compound; theory; VBO (film − the substrate) [eV]
rhombohedral SrCN2(11-20)/post-perovskite CaPtO3(110) heterostructure; ML-r2SCAN+rVV10 with HSE06 band edges; -0.28